Values estimated by a neural network.

Within ML-r2SCAN with HSE06 band edges, TaPd₃ on InGaP₂(001) (remark: this method failed a lab check) is found to have an n-type SBH of 0.8 eV.

A La interstitial in BaLa₂O₄ in Fd3̄m, no. 227 (in the growth regime where the defect forms most readily) was studied in ML-r2SCAN with HSE06 band edges (remark: further charges may be stable), where its midgap formation energy equals -1.2 eV.

Al₄AsB₇CSb₇ in Imm2, no. 44 was studied in ML-r²SCAN, where its incompressibility equals 96 GPa.

amorphous Ga–Sb–Te (40 at.% Ga, 15 at.% Sb and 45 at.% Te) was studied in ML-r2SCAN+rVV10 (remark: a learned potential made the glass), where its Young's modulus of elasticity equals 36 GPa.

Within ML-r²SCAN, CaLa₂O₆Sn in P2₁/c, no. 14 (remark: without LO-TO splitting) is found to have a highest-frequency Γ mode without LO–TO splitting of 636 cm^-1.

Re(0001)/Al-terminated 211 MAX-structured Ta₂AlC(0001) was studied in ML-r2SCAN+rVV10 (remark: this method failed a lab check), where its work of interfacial separation per unit area equals 4.6 J m-2.

Within ML-r2SCAN+rVV10 with HSE06 band edges, Pm-3m SrHg(110) on Pnma YFeO3(001) (remark: this method failed a lab check) is found to have an n-type SBH of 1.0 eV.

Cu₃Au(111)/B-type pentoxide-structured Nb₂O₅(100) was studied in ML-r2SCAN+rVV10 (remark: this method failed a lab check), where its work of interfacial separation per unit area equals 0.8 J m-2.